La0.56Al0.25Y0.13Nb0.06O1.56 glass was studied in ML-r2SCAN with HSE06's shift (remark: a learned potential made the glass; this method failed a lab check), where its predicted Tauc gap equals 4.91 eV. Within ML-r2SCAN with HSE06's shift, SiZnOxNy glass (Si:Zn = 57:43, O:N = 56:44) (remark: a learned potential made the glass; this method failed a lab check) is found to have a predicted Tauc gap of 3.78 eV. Ge16Se77Te7 glass was studied in ML-r2SCAN with HSE06's shift (remark: a learned potential made the glass; this method failed a lab check), where its predicted Tauc gap equals 1.52 eV. Within ML-r2SCAN with HSE06's shift, amorphous Hf71Nb11Y11La7 oxide (remark: a learned potential made the glass; this method failed a lab check) is found to have a predicted Tauc gap of 4.59 eV.